Surrogate-model predictions

## 4H-SiC [P63mc], Sr occupying one C site and one Ti atom in place of a host Si atom side by side
estimated HSE06 results
binding energy of the pair in charge state +4: 1.03 eV

## m-HfO2, complex of an interstitial N atom and La substituting for Hf at nearest-neighbour separation
ML-predicted HSE06 results
energy gain upon La_Hf(-1) + N_i(+3) → La_Hf–N_i(+2): 1.22 eV